Approximate values from a learned model (not calculations)

ML-r2SCAN+rVV10 gives Fm-3m HoAs(100) on P-4m2 InGaAs2(100) [zincblende (110)] (remark: this method failed a lab check) a separation work of 0.75 J m⁻².
ML-r2SCAN predicts that Ni2Sn4HPd [P31m] has an incompressibility of 99 GPa.
ML-LDA gives the (0001) facet of HfTiMgC [P-6m2] an E_surf of 1.39 J m⁻².
ML-r2SCAN predicts that crystalline MoWC2 on amorphous SiO2 (remark: a learned potential made the glass) has a work of separation W_sep without relaxation of 0.56 J m⁻².